These calculated values have been blurred a little, so none is exact.

With exchange and correlation described by approximate r²SCAN (Ansatz, unrelaxed, k points: 2, spin orbit: False), the shift in the Schottky barrier for electrons for substitutional Sb on Si site 1 of plane 5, with 4 Si nearest neighbors, in sample 14 of an amorphous Ti0.50Si0.50 contact to Si is -0.85 eV.
Approximate HSE06 + spin-orbit coupling | Hg0.4375Cd0.5625S/InP on InP(110) (remark: this method failed a lab check: barrier for electrons) | conduction band lineup (InP measured from Hg0.4375Cd0.5625S) | 0.6 eV
The approximate HSE06 prediction for the metastable charge-state transition level (-/2-) under the CBM of a N–La defect pair (N_O–La_Hf) in baddeleyite-type hafnium oxide is 3.99 eV.
The predicted pairing energy (> 0 is attractive) for Ge_Al^{+} + V_Al^{2-} ⇌ (Ge_Al-V_Al)^{-} for a vacancy–Ge defect pair (V_Al–Ge_Al) in aluminum nitride (remark: v_Al can rearrange into a lower defect), using approximate r²SCAN, is 1.41 eV.
Entry for Fe migration by the interstitial mechanism in AlN (P63mc, wurtzite, charge +2) (remark: At the highest saddle the closed shell isn't the lowest electronic state; If the spin changes on the way, to 4 unpaired electrons, the barrier in r2SCAN could be as low as 1.30 eV; In HSE06 the form with 4 unpaired electrons is 0.10 eV lower, and its own barrier is 1.11 eV; If the spin changes on the way, to 2 unpaired electrons, the barrier in r2SCAN in the smaller cell could be as low as 1.97 eV): approximate HSE06 2D migration barrier in the (0 0 1) plane = 3.2 eV.
With approximate HSE06, the charge-state transition level (+/0) referenced to the VBM for N on C's site next to P on C's site in 4H-SiC (P63mc) is about 2.6 eV.
At the approximate HSE06 level, the migration barrier in all three dimensions for Sb interstitial migration in zinc selenide (3+ charge state) is about 0.35 eV.
Approximate HSE06 predicts the pairing energy (> 0 is attractive) for neutral defects for a B–B defect pair (B_N–B_N) in h-boron nitride to be 3.45 eV.
As for a P–F defect pair (P_Si–F_C) in 4H-silicon carbide, the charge-state transition level (+/0) referenced to the VBM with approximate HSE06 comes out at 2.2 eV.
Note on a Ge–Ge defect pair (Ge_La–Ge_La) in hexagonal lanthanum oxide (P-3m1, trigonal) (remark: some electrons of Ge_La–Ge_La(-4) may be the host's own; Ge_La–Ge_La(-4) may not be converged; the host may rearrange around Ge_La–Ge_La(-4)): metastable charge-state transition level (3-/4-) under the CBM with approximate HSE06 is about 1.19 eV.
Our approximate PBE0 estimate of the pairing energy (> 0 is attractive) for C_O^{2+} + F_O^{+} ⇌ (C_O-F_O)^{3+} for a F–C defect pair (F_O–C_O) in monoclinic gallium oxide (remark: the host may rearrange around C_O–F_O(+3); the host may rearrange around C_O(+2)) is about -0.66 eV.
The E_seg (from bulk Ge) obtained with approximate HSE06 for an interstitial Cu atom at the Si0.5Ge0.5-on-Ge(001) interface (1.55×10¹⁴ cm⁻²) (remark: another sort of site lies lower; the alloy is an ordered stand-in) is about -0.3 eV.
For the pairing energy (> 0 is attractive) for neutral defects for P on Te's site next to a vacancy of Cd in zinc-blende CdTe (F-43m) (remark: the host may rearrange around P_Te–v_Cd(0); P_Te–v_Cd can rearrange into a lower defect), the approximate HSE06 value is 0.87 eV.
At the approximate HSE06 level, the E_seg (relative to bulk AlAs) for Te_As at the AlAs/GaAs(001) interface (1.56×10¹⁴ cm⁻²) is about 0.02 eV.
Modelling B migration by the interstitial mechanism in LiTaO3 (R3c, rhombohedral, charge +3) with approximate r²SCAN, one finds that the barrier to migration in the [1 2 -1] direction is 1.3 eV.
In the approximate HSE06 description of B on Al's site next to Li on Al's site in wurtzite AlN (P63mc) (remark: the host may rearrange around B_Al–Li_Al(+1)), the charge-state transition level (+/0) referenced to the VBM is about 0.9 eV.
For the IrGa/4H-SiC(000-1) interface (remark: this method failed its lab check), we find the approximate r²SCAN with HSE06 band edges φBp to be about 2.46 eV.
For reference, the approximate HSE06 maximum saddle-point energy of jumps in which the solute moves for diffusion of Si-site Ga via Si vacancies in 3C-silicon carbide (F-43m, cubic, 2- charge state, unpaired electrons: 3) (remark: The lowest form has the vacancy as far from the guest as the definition allows, so they may repel, and be kept together only by the definition; If the spin changes on the way, to 1 unpaired electrons, the barrier in r2SCAN could be as low as 3.69 eV; If the spin changes on the way, to 1 unpaired electrons, the barrier in HSE06 could be as low as 3.60 eV) is about 3.3 eV.
